These calculated values have been blurred a little, so none is exact.

The lowest energy found relative to the nearest-neighbour configuration for defects 4.51 Å apart in charge state +2 for Si on Ga's site next to Sn on Ga's site in InGaZnO4 (P2/m, an ordered alloy), according to approximate r2SCAN, is -0.02 eV.
With exchange and correlation described by approximate r2SCAN, the lowest energy found relative to the nearest-neighbour configuration for defects 4.98 Å apart in charge state 0 for the aluminum–fluorine complex (Al_Hf–F_O) in baddeleyite-type hafnium oxide is 0.49 eV.
The lowest energy found relative to the nearest-neighbour configuration for defects 5.45 Å apart in charge state +2 obtained with approximate r2SCAN for the germanium–selenium complex (Ge_Si–Se_Si) in c-silicon is about 0.06 eV.
Here the lowest energy found relative to the nearest-neighbour configuration for defects 4.24 Å apart in charge state -1 for the fluorine–magnesium complex (F_O–Mg_Ti) in anatase (titanium dioxide) is given by approximate r2SCAN as 0.47 eV.
Approximate r2SCAN puts the lowest energy found relative to the nearest-neighbour configuration for defects 4.54 Å apart in charge state +2 for the sulfur–tin complex (S_N–Sn_Ga) in wurtzite gallium nitride (P63mc, hexagonal) at -0.41 eV.
Entry for the nitrogen–silicon complex (N_O–Si_Sc) in cubic scandium oxide (Ia-3, cubic): approximate r2SCAN lowest energy found relative to the nearest-neighbour configuration for defects 3.68 Å apart in charge state 0 = about 0.70 eV.
For the niobium–zinc complex (Nb_Sn–Zn_Sn) in rutile tin dioxide, the lowest energy found relative to the nearest-neighbour configuration for defects 4.76 Å apart in charge state -1 at the approximate r2SCAN level of theory is about 0.56 eV.
The lowest energy found relative to the nearest-neighbour configuration for defects 4.45 Å apart in charge state -4 that approximate r2SCAN assigns to the carbon–strontium complex (C_O–Sr_Hf) in baddeleyite-type hafnium oxide is about -0.95 eV.
